bilayer NaPS3 was studied in ML-r2SCAN+rVV10 (remark: this method failed a lab check), where its work of separation equals 0.206 J/m². Gd$_{8}$SeS$_{3}$Br$_{16}$ (P1) was studied in ML-r2SCAN+rVV10, where its predicted band gap equals 2.50 eV. trigonal AgScSe$_{2}$(0001) covered by SnSe(010) [Cmcm], coincidence cell 2 was studied in ML-r2SCAN+rVV10 with HSE06 band edges, where its valence offset (film less substrate) equals -0.06 eV. Within an ML model of a dielectric-dependent hybrid + SOC, the SrHfO$_{3}$/SrZr$_{x}$Sn$_{1-x}$O$_{3}$ (x = 0.25) heterojunction, pseudomorphic on LaScO$_{3}$(001) (remark: this method failed a lab check) is found to have a hole barrier from the first layer into the second of 0.11 eV. Tl$_{3}$InF$_{6}$ (Immm) was studied in ML-r2SCAN, where its electron effective mass equals 0.72 m_e. Within ML-r2SCAN+rVV10, melt-quenched amorphous P$_{0.73}$Zr$_{0.21}$Al$_{0.06}$O$_{2.33}$ (remark: a learned potential made the glass) is found to have a formation energy of -2.68 eV/atom. Within ML-r2SCAN, quasi-harmonic to first order, Mg2MoO4 (Fd-3m) is found to have a mean linear thermal expansion at 300 K by r2SCAN of 5.0 10⁻⁶/K. Within ML-r2SCAN+rVV10, CSe$_{2}$ (I$\bar{4}$2d) is found to have a hole mass of 0.55 m_e. Within ML-r2SCAN+rVV10, amorphous Zr65Ga35 oxide (remark: a learned potential made the glass) is found to have a formation energy of -3.14 eV/atom. the cubic CuI(110)/tetragonal Cu$_{2}$ZnSiTe$_{4}$(110) interface was studied in ML-r2SCAN+rVV10 (remark: this method failed a lab check), where its work of separation equals 0.45 J/m². the trigonal Se(10$\bar{1}$0)/tetragonal RbAlF$_{4}$(001) interface was studied in ML-r2SCAN+rVV10 (remark: this method failed a lab check), where its work of separation equals 0.15 J/m². Within ML-r2SCAN, Tl$_{2}$Pt$_{2}$S$_{7}$ (Fd$\bar{3}$m) (evaluated at temperature T = 300 K) is found to have an isotopically pure lattice thermal conductivity of 4.5 W/(m K). Within ML-r2SCAN+rVV10, bilayer Nb2Te6I (remark: this method failed a lab check) is found to have a work of separation of 0.309 J/m². the ZnS$_{1-x}$Se$_{x}$ (x = 0.625)/In$_{x}$Al$_{1-x}$P (x = 0.625) heterojunction, pseudomorphic on InP(001) was studied in ML-HSE06 + SOC (remark: this method failed a lab check), where its electron barrier from the first layer into the second equals 0.24 eV. WMo$_{2}$O$_{6}$ (P4$_{2}$/mnm) (evaluated at temperature T = 300 K) was studied in ML-r2SCAN+U, where its isotopically pure lattice thermal conductivity equals 14.6 W/(m K). bilayer Mn2NiSe4 was studied in ML-r2SCAN+rVV10 (remark: this method failed a lab check), where its work of separation equals 0.471 J/m². the Tc impurity in Pt at T = 450 K was studied in ML-r2SCAN, where its free energy of segregation to grain boundaries equals 0.00 eV. a film of ScGa on Si(110) was studied in ML-r2SCAN with HSE06 band edges (remark: this method failed a lab check), where its electron barrier equals 0.30 eV. Within ML-r2SCAN and r2SCAN+rVV10, Ba$_{2}$Al$_{2}$ZnSe$_{6}$ (F$\bar{4}$3m) is found to have a static dielectric constant of 11.0. Within ML-r2SCAN, Mn$_{3}$Ca on top of HfSiO$_{4}$ (remark: a learned potential made the glass) is found to have a unrelaxed work of separation of 2.08 J/m². CsRu$_{2}$BS$_{6}$ (Pca2$_{1}$) was studied in ML-r2SCAN+rVV10, where its predicted band gap equals 0.97 eV. Within ML-r2SCAN with HSE06 band edges, $\mathrm{Fe_{Mg}}$ in Mg$_{2}$GaSbN$_{4}$ (Pmn2$_{1}$) (remark: further charges may be stable) is found to have a transition level above valence band (+1/0) of 2.23 eV. ScRu on SiGe(001) was studied in ML-r2SCAN with HSE06 band edges (remark: this method failed a lab check), where its electron barrier equals 0.43 eV. Within ML-r2SCAN, a film of HfB$_{2}$ on CdZnTe$_{2}$(001) is found to have an interface energy of 1.87 J/m².